Estimates, from a fitted model

OK so BaFe₂Mn₂O₇ has an ML-estimated high-frequency relative permittivity of 5.2.
Slide 4: CuNiP at a glance
ML-estimated bulk modulus: 142 GPa
Using F₆H₁₃N₂SrTe₄? Its ML-estimated volume per atom is 13.80 Å³ per atom.
For P4mm PbSr0.7Sn0.3O3: ML-estimated low-frequency dielectric constant ≈ 49
CeAs0.82P0.18O4 is characterized by a room-temperature ML-estimated bandgap of 2.07 eV.
Subject: BiHf₂KO₆ ML-estimated linear thermal expansion coefficient
Hi, the value is 6.3 10⁻⁶/K.
Nominal ML-estimated volume per atom of CaNaP: 23 Å³/atom
The ML-estimated atomic volume of Cs₃In₀.₂B₀.₈S₃ at room temperature is 34 Å³.
The ML-estimated band gap of GaN₀.₉₉₉₉C₀.₀₀₀₁ is 3.4 electron volts.
In addition, the ML-estimated band gap of K4Ag9(SbSe3)4 is 1.2 electron volts.
At ambient conditions the ML-estimated band gap of Al₃In₃O₁₃Zr₂ is 4.6 electron volts.
Using Cs₄PbSe₃? Its ML-estimated band gap is 1.76 eV.